Estimates from a network trained on simulations for real and hypothetical materials (not first-principles results)

ML-r2SCAN+U run on Be3SiO5 (space group P-1), (1-10) surface finished: surface energy = 1.04 J/m2
ML-r2SCAN+rVV10 run on BaPbCl4 (space group P4/mmm), (104) surface finished: surface energy = 0.30 J/m2
ML-r2SCAN+rVV10 run on lanthanum palladium selenide LaPdSe (space group P4/nmm, No. 129), (1 1 1) face finished: surface energy = 0.77 J/m2
ML-DFT-r2SCAN run on Cu3Ca4 (space group I4/mmm), (105) surface finished: surface energy = 0.61 J/m2